About these data: all values are estimated by a machine-learned model of the named method and are neither calculated nor measured. Some random noise has been added.

The value we adopt for the ML-predicted HSE06 hybrid DFT binding energy (positive if they attract) (between neutral defects) of a Cu–As defect pair (CuSi–AsSi) in diamond cubic Si (Fd-3m) is 1.5 eV.
For a system consisting of interstitial chromium bound to a vacancy decorated with four Ga on adjacent substitutional sites in diamond-cubic Ge (Fd-3m), the ML-predicted HSE06 hybrid DFT sequential binding energy (energy with which the preformed neutral cluster holds one further neutral interstitial) is about 2.1 eV.
When a Pd interstitial defect next to a Mo interstitial defect in Si-I is treated with ML-predicted HSE06 hybrid DFT, the binding energy (positive if they attract) (between neutral defects) is 0.8 eV.
The ML-predicted HSE06 hybrid DFT association energy (neutral pair from neutral constituents, energy cost of separating the pair) for Ba on Ge's site next to Sn on Ge's site in diamond-cubic Ge (Fd-3m) is 0.1 eV.
